Estimates, from a fitted model

Columns: ML-estimated band gap [electron-volts]; ML-estimated average volume per atom [Å³]
NdAgS₂: 2.2 22.3
Ba₃In₂Te₄S₂: 1.7 33.9
Pbcm La5As2Se9Cl3: 2.0 26.6
CaMg₂Se₀.₃S₂.₇O₁₂: 7.1 12.10
Y₀.₀₅Ti₀.₉₅TlS₂: 1.0 21.6
Pnma BaPrAgSe₃: 2.1 27.8
SrTbCu₀.₉₄Ag₀.₀₆Te₃: 1.3 29.4
Mg₂Si₀.₉₆Ge₀.₀₄O₄: 8.1 10.09
CdNa₂Se₄Si: 2.7 25.2
LiZnAsS₄: 2.6 21.7
Cmcm Gd1.36Sc0.64Se3: 1.1 24.4
Pnma YAlSe₃: 2.4 25.9
Pr₂GeCO₇: 5.2 12.77
RbGeBiTe₄: 0.70 36.5
Pc AgAs₅Se₈: 1.4 24.4
Ir₀.₈₁Te₀.₀₉Sb₀.₈₄Se: 0.80 20.6